Approximate values: calculated results with some random noise added.

Note that the approximate r2SCAN transition level above valence band (+2/+1) for a P-on-In antisite defect next to a Si atom occupying an In lattice site in zinc-blende InP is about 0.27 eV.
Here the transition level above valence band (+3/+2) for a C atom occupying an O lattice site next to a La atom occupying a Hf lattice site in monoclinic HfO$_2$ (#14) is given by approximate PBE0 as 3.4 eV.
Approximate HSE06 predicts the transition level above valence band (-1/-2) for a Zn atom occupying a Ga lattice site next to a Ga vacancy defect in wurtzite GaN (#186) (remark: Zn_Ga–v_Ga can rearrange into a lower defect) to be 1.88 eV.
The approximate PBE0 functional places the transition level above valence band (0/-2) for a F interstitial defect next to a H interstitial defect in m-ZrO$_2$ (remark: F_i–H_i can rearrange into a lower defect) at about 4.63 eV.
The value we adopt for the approximate r2SCAN transition level above valence band (+1/0) of a Hf atom occupying an Al lattice site next to a Sc atom occupying an Al lattice site in w-AlN is 3.7 eV.
In the approximate r2SCAN description of a Ga atom occupying a Mg lattice site next to a N atom occupying an O lattice site in periclase (MgO), the transition level above valence band (+2/+1) is 0.0 eV.
As for a Cl atom occupying an O lattice site next to a Sc atom occupying a Zr lattice site in baddeleyite (ZrO$_2$), the transition level above valence band (0/-1) with approximate PBE0 comes out at 5.9 eV.
